Surrogate-model predictions

estimated r2SCAN+rVV10 predicts that Fm-3m Ba2MgWO6(100) on P-4m2 Ga2AsP(001) [zincblende (100)] has an ideal work of separation of 1.56 J/m².
estimated r2SCAN+rVV10 gives Cmcm ScGe(001) on I4/mmm RbAgO(101) (remark: this method failed a lab check: work of separation) an ideal work of separation of 1.38 J/m².